Output of a DFT surrogate for materials that may not exist (not calculations)

When Ga₂Ca₃Se₆ (space group R3) is calculated with ML-r2SCAN, the highest polar LO phonon frequency is 297 1/cm. We ran ML-r2SCAN and r2SCAN+rVV10 on ordered Sb₂Se₁.₅Te₁.₅ (space group Pmc2₁) and found that its highest polar LO phonon frequency is 208 1/cm. We ran ML-r2SCAN+rVV10 and r2SCAN on CaBrF (calcium fluoride bromide) (space group P4/nmm) and found that its highest polar LO phonon frequency is 431 1/cm. We ran ML-r2SCAN on Bi₂SnMg₂Hf₂O₁₁ (space group C2/m) and found that its highest polar LO phonon frequency is 744 1/cm.